Surrogate-model predictions

{"formula": "trigonal ZrS2(0001)/cubic C(110) stack", "xc": "estimated r²SCAN+rVV10", "W_sep [J/m2]": 0.3}
{"formula": "hexagonal TaS2(0001)/tetragonal AlGaAs2(001) [zincblende (100)] stack", "xc": "estimated r²SCAN+rVV10", "remark": "this method failed a lab check: work of separation", "W_sep [J/m2]": 0.5}
{"formula": "Ia-3 In2O3(100) on Fm-3m NaI(100)", "xc": "estimated r²SCAN+rVV10", "W_sep [J/m2]": 1}
{"formula": "Al(001) in contact with VC(001) (rock salt structure)", "xc": "estimated r²SCAN+rVV10", "remark": "this method has passed no lab check, and failed one on pairs that react", "W_sep [J/m2]": 1.8}
{"formula": "P63/mmc Ti(0001) on P63/mmc Sr(10-11)", "xc": "estimated r²SCAN+rVV10", "W_sep [J/m2]": 1.8}
{"formula": "β-Mn-type Mo3Al2C(100)/tetragonal LaOBr(001) stack", "xc": "estimated r²SCAN+rVV10", "remark": "this method failed a lab check: work of separation", "W_sep [J/m2]": 0.5}
{"formula": "cubic Laves phase YRh2(111)/α-Ga(100) stack", "xc": "estimated r²SCAN+rVV10", "W_sep [J/m2]": 3.2}
{"formula": "hexagonal MoP(10-10)/cubic SrTiO3(100) stack", "xc": "estimated r²SCAN+rVV10", "remark": "this method failed a lab check: work of separation", "W_sep [J/m2]": 1.1}
{"formula": "R-3m Bi2GeTe4(0001) on R-3m NaLuS2(0001)", "xc": "estimated r²SCAN+rVV10", "W_sep [J/m2]": 0.3}
{"formula": "D03 LaMg3(111)/trigonal Ti6O(10-10) stack", "xc": "estimated r²SCAN+rVV10", "W_sep [J/m2]": 3}
{"formula": "I41/amd Mg2NF(001) on Fm-3m BaS(100)", "xc": "estimated r²SCAN+rVV10", "W_sep [J/m2]": 0.6}
{"formula": "3C-Ag(100)/NaCl-type LiI(110) stack", "xc": "estimated r²SCAN+rVV10", "remark": "this method failed a lab check: work of separation", "W_sep [J/m2]": 0.5}
{"formula": "CsCl-type TbMg(100)/hexagonal Dy(10-10) stack", "xc": "estimated r²SCAN+rVV10", "W_sep [J/m2]": 2.1}
{"formula": "hexagonal Tc(10-10)/zircon-type ZrSiO4(110) stack", "xc": "estimated r²SCAN+rVV10", "remark": "this method failed a lab check: work of separation", "W_sep [J/m2]": 1.1}
{"formula": "rutile-type RuO2(101)/cubic HfRu(110) stack", "xc": "estimated r²SCAN+rVV10", "W_sep [J/m2]": 4.3}
{"formula": "body-centered cubic Li(110)/monoclinic YTaO4(11-1) stack", "xc": "estimated r²SCAN+rVV10", "remark": "this method failed a lab check: work of separation", "W_sep [J/m2]": 1.2}
{"formula": "cubic YB6(110)/orthorhombic Ta5B6(010) stack", "xc": "estimated r²SCAN+rVV10", "W_sep [J/m2]": 3.9}
{"formula": "rosiaite-type PbSb2O6(10-12)/tetragonal CaHCl(001) stack", "xc": "estimated r²SCAN+rVV10", "W_sep [J/m2]": 0.6}
{"formula": "hexagonal WC(11-20)/rhombohedral CaCO3(21-34) stack", "xc": "estimated r²SCAN+rVV10", "remark": "this method failed a lab check: work of separation", "W_sep [J/m2]": 1}
{"formula": "L12 Ni3Si(110)/antifluorite Ir2P(111) stack", "xc": "estimated r²SCAN+rVV10", "W_sep [J/m2]": 4.8}
{"formula": "face-centered cubic Pd(111)/cubic GaSb(111)B stack", "xc": "estimated r²SCAN+rVV10", "remark": "this method failed a lab check: work of separation", "W_sep [J/m2]": 3}
{"formula": "cubic PdCu3(110)/cubic LuRh2(110) stack", "xc": "estimated r²SCAN+rVV10", "W_sep [J/m2]": 4.1}
{"formula": "β-Co(100)/cubic GaN(110) stack", "xc": "estimated r²SCAN+rVV10", "remark": "this method failed a lab check: work of separation", "W_sep [J/m2]": 2.4}
{"formula": "Be(0001) in contact with HfN(110) (rock salt structure)", "xc": "estimated r²SCAN+rVV10", "remark": "this method has passed no lab check, and failed one on pairs that react", "W_sep [J/m2]": 2.9}